These calculated values have been blurred a little, so none is exact

When the Nb_Hf-S_O complex in monoclinic HfO2 (space group P21/c) is calculated with approximate HSE06 (remark: Nb_Hf–S_O(+7) may not be converged; a level of Nb_Hf–S_O may be missing), the E(+7/+5) − E_VBM is 0.6 eV. When C on O's site next to interstitial Cu in sapphire (Al2O3) is calculated with approximate HSE06 (remark: C_O–Cu_i(+8) may not be converged; C_O(+6) may not be converged; a level of C_O–Cu_i may be missing), the association energy for C_O(+6) + Cu_i(+2) → C_O–Cu_i(+8) is -2.92 eV.